formula, space group, system, method, work function [eV]
cubic Ni3AuN, No. 221, (100) surface plane, ML-r²SCAN+rVV10, 4.98
tetragonal La6Au2C, No. 102, (110) surface plane, ML-r2SCAN, 2.71